None of the values below was calculated or measured; each is a machine-learned estimate of what the named method would yield. Some random noise has been added.

Within the ML-HSE06 approximation, the binding energy (cost of moving the two defects far apart, all species neutral) for the Pd_Si substitutional defect adjacent to one Be atom in place of a host Si atom in SiGe, ordered as zinc blende (the real alloy is random) takes the value about 0.48 eV.
Checked the ML-r2SCAN best-site segregation energy (interface minus semiconductor interior) for Sb occupying one Si site at the buried interface of Rh-covered Si(001) (remark: an idealized interface) and got -1.0 eV.
Question: For a film of Rh(111) on MoN(10-11) (δ-MoN structure) with an amount of C equivalent to 0.40 ML at the interface (remark: this method has passed no lab check, and failed one on pairs that react), what is the work of separation after relaxation in ML-r2SCAN+rVV10? Answer: 3.74 J/m².
In the ML-HSE06 description of the defect in Ge (Fd-3m) made by adding interstitial Ti to the Sb2V cluster, the interstitial detachment energy (cost of moving the added interstitial far from the cluster, all species neutral) is 2.5 eV.
According to ML-r2SCAN, the interface segregation energy for Sb on the Ge sublattice sitting between the GdSi2 film and the Ge(001) surface (remark: an idealized interface) equals about -1.4 eV.
ML-r2SCAN | the Sc interstitial at the interface of Ge(001) with an overlayer of amorphous La0.6Al0.4O1.5 (remark: an idealized interface; a learned potential made the glass) | segregation energy per atom (most stable interface position minus a position inside the semiconductor) | -6.8 eV
This section concerns Ru at an interstitial site at an interface site in the NbRh3/Si(001) stack (remark: an idealized interface), whose solute segregation energy (energy with the dopant at its preferred interface site less that with it in the semiconductor) in ML-r2SCAN is -2.22 eV.
Density functional theory with ML-r2SCAN+rVV10 puts the work of separation (relaxed, with the impurity staying on whichever surface gives the lower energy) for an overlayer of Al3Sc(111) on 4H-type SiC(11-20) with F at a coverage of 0.50 ML at the buried interface (remark: this method failed its lab check) at about 1.8 J/m2.
ML-HSE06 | the Co_i defect with an interstitial Pd atom as its nearest neighbour in Cu2O | pair dissociation energy (energy needed to split the neutral pair into isolated neutral defects) | 1.92 eV
Within ML-HSE06, the binding energy (separated minus paired, all defects neutral) for zinc-blende AlAs containing Fe occupying one Al site and substitutional Ru on the Al site as nearest neighbours comes to 0.5 eV.
We report the ML-HSE06 complex binding energy (sum of the two neutral formation energies minus that of the neutral pair) for the first-neighbour pair formed by an extra Nb atom between lattice sites and the Li interstitial in BeO as 0.3 eV.
The ML-HSE06 prediction for the pair dissociation energy (energy needed to split the neutral pair into isolated neutral defects) of the H_Si substitutional defect as a nearest neighbour of In at a site normally held by Ge in SiGe (F-43m) is about 1.5 eV.
For the Ca(111)/Ti-ended 211 MAX-type Ti2AlC(0001) stack with S at a coverage of 1.86 ML between the layers (remark: this method has passed no lab check, and failed one on pairs that react), ML-r2SCAN+rVV10 gives the relaxed work of separation as 3.0 J/m2.
Q: What is the ML-HSE06 association energy (energy released on pairing, with all species neutral) for the 1NN complex of substitutional Mn on the N site with Hf on the N sublattice in Si2N2O (Cmc21)? A: about 1.2 eV.
The ML-r2SCAN result for the work of separation of RuAl(110) bonded to orthorhombic perovskite-type LaScO3(001) with F at a coverage of 0.19 ML in between (remark: not checked against measurements) is about 1.2 J/m².
The ML-r2SCAN functional places the dopant segregation energy (best interface site relative to the semiconductor interior, negative if the interface is preferred) for Bi occupying one Si site at the plane of contact between HfSi2 (C49) and SiGe(001) (remark: an idealized interface) at -1.5 eV.
In this work, the interfacial dopant segregation energy for the Sb/Si(001) interface with the Na interstitial (remark: an idealized interface) at the ML-r2SCAN level is about -2.5 eV.
The bulk-to-interface segregation energy obtained with ML-r2SCAN for an interstitial Ti atom in the interfacial region of Er/Si(111) (remark: an idealized interface) is -0.5 eV.
